Machine-learning estimates, not calculations

- orthorhombic TiSi (001) grown on cubic TiIr3 (110): surrogate r2SCAN+rVV10 ideal work of separation 4.6 J m-2
- Ce(111) on CdF2(111) (fluorite structure): surrogate r2SCAN+rVV10 (remark: this method failed a lab check: a work of adhesion's change between two substrates) ideal work of separation 2.8 J m-2
- cubic Nb3Au (100) grown on cubic ScAs (100): surrogate r2SCAN+rVV10 ideal work of separation 2.2 J m-2
- cubic K2Se (110) grown on hexagonal CuI (11-20): surrogate r2SCAN+rVV10 ideal work of separation 0.4 J m-2
- Sr (111) coating on Na2O (111): surrogate r2SCAN+rVV10 (remark: this method failed a lab check: a work of adhesion's change between two substrates) ideal work of separation 0.4 J m-2
- cubic Ca (111) grown on monoclinic BiVO4 (11-1): surrogate r2SCAN+rVV10 (remark: this method failed a lab check: work of separation) ideal work of separation 2.8 J m-2
- cubic CoSi2 (111) grown on trigonal GeO2 (10-10): surrogate r2SCAN+rVV10 (remark: this method failed a lab check: work of separation) ideal work of separation 2.4 J m-2
- P63/mmc GaSe(0001) on F-43m GaN(110): surrogate r2SCAN+rVV10 ideal work of separation 0.4 J m-2
- Im-3m Fe(110) on P63/mmc LaSeF(10-10): surrogate r2SCAN+rVV10 (remark: this method failed a lab check: work of separation) ideal work of separation 0.6 J m-2
- P6/mmm ScB2(11-20) on I4/mcm Mo2B(001): surrogate r2SCAN+rVV10 ideal work of separation 4.5 J m-2
- cubic DyH2 (110) grown on monoclinic Hf2Te (100): surrogate r2SCAN+rVV10 ideal work of separation 1.5 J m-2
- Fd-3m MgCu2(111) on P-6m2 NbN(10-12): surrogate r2SCAN+rVV10 ideal work of separation 3.3 J m-2
- orthorhombic TiB (001) grown on cubic BaO (100): surrogate r2SCAN+rVV10 (remark: this method failed a lab check: work of separation) ideal work of separation 1.5 J m-2
- P3121 IrGe4(10-11) on Fm-3m PbSe(100): surrogate r2SCAN+rVV10 (remark: this method failed a lab check: work of separation) ideal work of separation 0.8 J m-2
- cubic Ag (110) grown on hexagonal Pt2Si3 (10-10): surrogate r2SCAN+rVV10 ideal work of separation 1.9 J m-2
- hexagonal Ti5Si3 (10-11) grown on tetragonal Nb3B2 (100): surrogate r2SCAN+rVV10 ideal work of separation 4.2 J m-2
- cubic MgAl2O4 (111) grown on cubic ZnAl2O4 (111): surrogate r2SCAN+rVV10 ideal work of separation 6 J m-2
- orthorhombic SrSn (010) grown on rhombohedral Bi2Te2Se (0001): surrogate r2SCAN+rVV10 (remark: this method failed a lab check: work of separation) ideal work of separation 0.7 J m-2
- monoclinic Pt3Si (11-1) grown on cubic AgBr (100): surrogate r2SCAN+rVV10 (remark: this method failed a lab check: work of separation) ideal work of separation 1.3 J m-2
- tetragonal Cu2ZnSiTe4 (110) grown on orthorhombic BaPbO3 (001): surrogate r2SCAN+rVV10 ideal work of separation 1.2 J m-2
- monoclinic AlNbO4 (001) grown on hexagonal MoS2 (0001): surrogate r2SCAN+rVV10 ideal work of separation 0.4 J m-2
- P-4m2 AlGaAs2(112) [zincblende (110)] on Pn-3m Ag2O(110): surrogate r2SCAN+rVV10 ideal work of separation 1.6 J m-2
- cubic LaMg (100) grown on cubic NbIr3 (110): surrogate r2SCAN+rVV10 ideal work of separation 4.2 J m-2
- hexagonal V2AlC (0001) grown on cubic Lu2O3 (100): surrogate r2SCAN+rVV10 (remark: this method failed a lab check: work of separation) ideal work of separation 1.9 J m-2
- cubic AlSb (110) grown on cubic Xe (111): surrogate r2SCAN+rVV10 ideal work of separation 0.2 J m-2
- Cmcm ZrSi2(010) on P63/mmc Mg(10-10): surrogate r2SCAN+rVV10 ideal work of separation 2.1 J m-2
- cubic Ti3AlN (110) grown on cubic Nb3Al2C (110): surrogate r2SCAN+rVV10 ideal work of separation 4.2 J m-2
- cubic Cu2O (110) grown on orthorhombic LaLuO3 (001): surrogate r2SCAN+rVV10 ideal work of separation 1.6 J m-2
- hexagonal Ho (10-10) grown on tetragonal LaOCl (001): surrogate r2SCAN+rVV10 (remark: this method failed a lab check: work of separation) ideal work of separation 0.6 J m-2
- cubic TbAs (100) grown on monoclinic Ni3Sn4 (001): surrogate r2SCAN+rVV10 ideal work of separation 1.3 J m-2
- cubic Si (110) grown on orthorhombic FeAs2 (010): surrogate r2SCAN+rVV10 ideal work of separation 2.5 J m-2
- Zr (0001) coating on Li2CO3 (001): surrogate r2SCAN+rVV10 (remark: this method failed a lab check: a work of adhesion's change between two substrates) ideal work of separation 0.6 J m-2